# Neural-network predictions (not first-principles results)

1. I4/mmm Cs$_{2}$HgO$_{2}$(101) on top of P6$_{3}$/mmc WSe$_{2}$(0001): ML-r2SCAN+rVV10 (remark: this method failed a lab check) work of separation W$_{sep}$ 0.21 J m-2
2. R$\bar{3}$c InF$_{3}$(10$\bar{1}$4) on top of Pa$\bar{3}$ RuTe$_{2}$(100): ML-r2SCAN+rVV10 (remark: this method failed a lab check) work of separation W$_{sep}$ 1.06 J m-2
3. F$\bar{4}$3m ZnSe(110) on top of F$\bar{4}$3m BN(110): ML-r2SCAN+rVV10 (remark: this method failed a lab check) work of separation W$_{sep}$ 0.23 J m-2
4. I4/mmm Pt$_{2}$Si(101) on top of I4/mcm TiSb$_{2}$(101), coincidence cell 2: ML-r2SCAN+rVV10 (remark: this method failed a lab check) work of separation W$_{sep}$ 2.07 J m-2